Estimates for ideal, clean interfaces

| formula | method | remark | work of separation [J m-2] |
|---|---|---|---|
| Ru(10-10)/TiAl$_3$(101) interface | ML-predicted r2SCAN+rVV10 | - | 4.89 |
| R-3m LiCoO2(10-14) on Pa-3 RuTe2(100) | ML-predicted r2SCAN+rVV10 | - | 0.64 |
| Pm-3m Ca3PN(110) on I-42d CuAlS2(101) | ML-predicted r2SCAN+rVV10 | - | 0.95 |
| Fd-3m PrMg2(110) on Pm-3m FeRh(100) | ML-predicted r2SCAN+rVV10 | - | 3.09 |
| Fm-3m CaSe(100) on Pm-3m BaSnO3(110) | ML-predicted r2SCAN+rVV10 | - | 0.85 |
| Hf$_3$Te$_2$(001)/Ti$_2$AlN(0001) interface | ML-predicted r2SCAN+rVV10 | - | 2.04 |
| P63/mmc MnBi(10-10) on P4/mmm FePt(101) | ML-predicted r2SCAN+rVV10 | - | 2.19 |
| Pnma FeB(210) on Fm-3m Rh(100) | ML-predicted r2SCAN+rVV10 | - | 4.58 |
| Pnma Sb2S3(100) on P2/c GdTaO4(001) | ML-predicted r2SCAN+rVV10 | - | 0.37 |
| NbRh$_3$(111)/SrAg$_5$(0001) interface | ML-predicted r2SCAN+rVV10 | - | 3.05 |
| HfC(100)/IrSi(011) interface | ML-predicted r2SCAN+rVV10 | - | 2.41 |
| Cu(100)/Mo$_3$B$_2$(110) interface | ML-predicted r2SCAN+rVV10 | - | 4.18 |
| CuAu(110)/BiOCl(001) interface | ML-predicted r2SCAN+rVV10 | this method failed a lab check: work of separation | 0.42 |
| MgPd(111)/Fe$_3$O$_4$(111) interface | ML-predicted r2SCAN+rVV10 | - | 2.11 |
| Ca(001)/Ni$_2$Si(100) (Co2Si structure) stack | ML-predicted r2SCAN+rVV10 | this method has passed no lab check, and failed one on pairs that react | 2.48 |
| NdMg$_2$(111)/B$_6$P(0001) interface | ML-predicted r2SCAN+rVV10 | this method failed a lab check: work of separation | 3.3 |